Surrogate-model predictions

Task: estimate the ML-HSE06 result for C on Al's site next to In on Al's site in corundum (Al2O3) (remark: shallow levels aren't counted).
Answer: +3/+2 level relative to the VBM 0.2 eV

Task: estimate the estimated HSE06 result for the N_i defect directly beside the Mn-on-Al substitution in wurtzite AlN (remark: shallow levels aren't counted).
Answer: -2/-4 ionization level above the VBM 5.47 eV

Task: estimate the surrogate HSE06 result for a Be atom at an interstitial site beside Ga in place of one Zr atom in monoclinic ZrO2 in P21/c (remark: shallow levels aren't counted).
Answer: thermodynamic charge transition level (-1/-2) from the valence band 5.18 eV

Q: What does surrogate HSE06 give for Nb on Ge's site next to Sb on Ge's site in germanium (remark: shallow levels aren't counted)?
A: The +2/0 thermodynamic level (from VBM) is 0.33 eV.

Q: What does surrogate HSE06 give for a nearest-neighbor pair of a La_Si substitution and As on the O site in sinoite (Si2N2O) (remark: shallow levels aren't counted)?
A: The thermodynamic -1/-2 level above the valence band is 3.94 eV.

Q: What does estimated HSE06 give for a nearest-neighbor pair of interstitial N and an Y_Hf substitution in monoclinic HfO2 (remark: shallow levels aren't counted)?
A: The position of the -2/-4 level above the VBM is 3.91 eV.

Task: estimate the ML-HSE06 result for the Mg_B-Y_B pair in bulk hexagonal BN (remark: shallow levels aren't counted).
Answer: (+1/0) level measured from the valence band maximum 1.49 eV

Task: estimate the ML-HSE06 result for Mo replacing a Ga atom paired with a C interstitial in wurtzite GaN (remark: shallow levels aren't counted).
Answer: transition level above valence band (+3/+2) 0.82 eV

Task: estimate the ML-HSE06 result for substitutional Cl on the O site adjacent to one Se atom in place of a host O atom in β-Ga2O3 in C2/m (remark: shallow levels aren't counted).
Answer: E(+3/+1) − E_VBM 1.2 eV

Task: estimate the ML-estimated HSE06 result for a complex of P in place of one O atom and P on the Sn site in rutile SnO2 in P42/mnm (remark: shallow levels aren't counted).
Answer: +1/0 level, VBM-referenced 1.91 eV

Task: estimate the ML-HSE06 result for a B atom occupying a Si site paired with Ga substituting for Si in silicon (remark: shallow levels aren't counted).
Answer: 0/-1 level, VBM-referenced 0.21 eV